Machine-learning estimates, not calculations

formula & functional & remark & work of separation W_sep [J/m2] \\
\hline
P4/mmm K2PtCl4(001) on Fm-3m RbI(110) & ML-predicted r2SCAN+rVV10 & - & 0.3 \\
interface between Tl(0001) and baddeleyite-type HfO₂(111) & ML-predicted r2SCAN+rVV10 & this method failed a lab check: a work of adhesion's change between two substrates & 0.5 \\
Fm-3m Th(100) on Fddd TiSi2(001) & ML-predicted r2SCAN+rVV10 & - & 2.8 \\
anti-ThCr2Si2-type Gd₂BiO₂(103) grown on rhombohedral Bi(0001) & ML-predicted r2SCAN+rVV10 & - & 0.5 \\